Task: estimate the ML-DFT (r2SCAN) result for Sr2MgZn3Pt2 in P4mm, no. 99.
Answer: G-modulus 22.8 GPa

Task: estimate the ML-r2SCAN+U result for Be4MnO5 in C2/m, no. 12.
Answer: G-modulus 113 GPa

Q: What does ML-DFT (r2SCAN) give for Ni2Pd3 in I4/mmm, no. 139?
A: The G-modulus is 69 GPa.

Q: What does ML-r2SCAN+rVV10 give for BaMgS2 in P63/mmc?
A: The G-modulus is 27.2 GPa.

Q: What does ML-r2SCAN+rVV10 give for Zr8ScNbZn2Sb4 in P1, no. 1?
A: The G-modulus is 57 GPa.

Q: What does ML-DFT (r2SCAN) give for Sc3RuSn2Ga3 in R-3m, no. 166?
A: The G-modulus is 44.4 GPa.

Q: What does ML-DFT (r2SCAN) give for Mg15Ni8Sb12Pt4 in P-43m, no. 215?
A: The G-modulus is 44.5 GPa.

Task: estimate the ML-DFT (PBEsol) result for Ba8O in I4/mmm, no. 139.
Answer: G-modulus 5.9 GPa

Q: What does ML-DFT (r2SCAN) give for Sr2Mg5V6Te2O20 in C2221, no. 20?
A: The G-modulus is 42.0 GPa.

Q: What does ML-DFT (r2SCAN) give for La7In3 in Immm?
A: The G-modulus is 17.4 GPa.

Task: estimate the ML-r2SCAN+rVV10 result for HfCuSi2 in P4/nmm.
Answer: G-modulus 97 GPa

Task: estimate the ML-DFT (r2SCAN) result for Mg24HgCd7O32 in Fddd.
Answer: G-modulus 94 GPa

Q: What does ML-DFT (r2SCAN) give for Y3ScIr9Ru6 in P6/mmm?
A: The G-modulus is 89 GPa.

Task: estimate the ML-DFT (r2SCAN) result for Pr4Cu4Ge3Pd3 in Cm, no. 8.
Answer: G-modulus 35.2 GPa

Q: What does ML-DFT (r2SCAN) give for Li3Al6Zn12Ag10Pd3 in P3m1, no. 156?
A: The G-modulus is 35.3 GPa.

Q: What does ML-DFT (r2SCAN) give for VPt6In in P4/mmm, no. 123?
A: The G-modulus is 85 GPa.

Task: estimate the ML-DFT (r2SCAN) result for Nb2MnCo3 in R-3m.
Answer: G-modulus 89 GPa

Task: estimate the ML-r2SCAN+rVV10 result for Nd4Cu2O in Fd-3m.
Answer: G-modulus 28.7 GPa

Task: estimate the ML-DFT (r2SCAN) result for Co2FePb in Fm-3m, no. 225.
Answer: G-modulus 52 GPa

Task: estimate the ML-DFT (r2SCAN) result for NaCaSeO3 in Cmmm.
Answer: G-modulus 26.4 GPa

Task: estimate the ML-DFT (r2SCAN) result for Y3Au4Ga4 in Immm, no. 71.
Answer: G-modulus 42.4 GPa

Q: What does ML-DFT (r2SCAN) give for Sr5Ga2Al3Sn in P-6m2, no. 187?
A: The G-modulus is 26.4 GPa.

Q: What does ML-r2SCAN+rVV10 give for Rb3ScNp2Te6 in C2/m, no. 12?
A: The G-modulus is 18.6 GPa.

Task: estimate the ML-r2SCAN+rVV10 result for GaP3O7F9 in P-3, no. 147.
Answer: G-modulus 11.1 GPa